Estimates, from a fitted model

For each compound: ML-estimated thermal conductivity λ [W/(m K)]; ML-estimated temperature of fusion [K]; ML-estimated bulk modulus [gigapascals]
ZrIrGd: 7.8, 1800, 110
Cs<sub>3</sub>Bi<sub>5</sub>H<sub>3</sub>I<sub>6</sub>Br<sub>9</sub>: 0.289, 592, 14.0
K<sub>3</sub>I<sub>2</sub>N<sub>3</sub>O<sub>9</sub>F<sub>6</sub>: 0.77, 502, 17.1
La<sub>2</sub>Ir<sub>2</sub>O<sub>7</sub>: 3.16, 1832, 179
Al<sub>0.7</sub>In<sub>0.3</sub>As: 8.7, 1487, 71
Lu<sub>3</sub>Tb<sub>5</sub>O<sub>12</sub>: 5.2, 2531, 148
SrGa<sub>2</sub>GeSe<sub>6</sub> [R3]: 0.70, 1123, 38.5
Ba<sub>0.999</sub>Sr<sub>0.001</sub>F<sub>2.001</sub>: 6.6, 1633, 57
NaAu<sub>3</sub>S<sub>2</sub>: 1.00, 859, 28.7
Mg<sub>0.95</sub>Zn<sub>0.05</sub>O [Fm-3m]: 18.5, 2669, 163
MgSb [Pbca]: 2.86, 983, 42.0
CoBSnP<sub>2</sub>HO<sub>9</sub> [P-1]: 1.88, 1065, 61
Tm<sub>3</sub>InSi<sub>3</sub>: 14.7, 1685, 87
HfAgAs [P6<sub>3</sub>mc]: 3.34, 1717, 115
RbBiTe<sub>2</sub> [Fm-3m]: 0.65, 1027, 27.7
Sr<sub>0.1</sub>Pb<sub>0.9</sub>F<sub>2</sub> [Fm-3m]: 0.91, 1074, 60